Throughout this document, values are a machine-learned model's estimates of what the named functional would produce, not calculations or measurements. Some random noise has been added.

The value we adopt for the surrogate HSE06 hybrid DFT binding energy (energy released on pairing) for neutral defects of a substitutional As atom neighboring a substitutional Cu atom (As_Si–Cu_Si) in Si is 1.38 eV.
For a system consisting of a pair made of a Sn-for-Si substitution and a Sb-for-Ge substitution in zinc-blende SiGe (No. 216, modeled as an ordered alloy), the surrogate HSE06 hybrid DFT binding energy of the complex for neutral pair from neutral constituents (positive = bound) is 0.6 eV.
The surrogate HSE06 hybrid DFT result for the binding energy for neutral pair from neutral constituents (positive if bound) of O on Ge's site next to interstitial Hf in diamond-cubic Ge (Fd-3m) is about 3.40 eV.
The value we adopt for the surrogate HSE06 hybrid DFT E_bind for neutral pair from neutral constituents (positive if bound) of N on Si's site next to Ti on Si's site in diamond cubic Si (Fd-3m) is about 2.2 eV.
In the surrogate HSE06 hybrid DFT description of the Sb2GaV complex in Si-I (remark: all defects neutral), the cumulative binding energy is about 4.55 eV.
With surrogate HSE06 hybrid DFT, the interstitial-to-cluster binding energy for a single N2V defect in Si with one O atom in an interstitial position attached (remark: all defects neutral) is about 2.59 eV.
Using surrogate HSE06 hybrid DFT, we find that the E$_{bind}$ for neutral pair from neutral constituents (> 0 is attractive) for bromine on a lattice site adjacent to titanium on a lattice site (Br$_\text{Ge}$–Ti$_\text{Ge}$) in α-Ge is 2.0 eV.
The value we adopt for the surrogate HSE06 hybrid DFT binding energy (positive if they attract) (between neutral defects) of the (Co<sub>i</sub>–Ru<sub>Ge</sub>) defect complex in zinc blende SiGe (F-43m, chemically ordered alloy) is 1.7 eV.
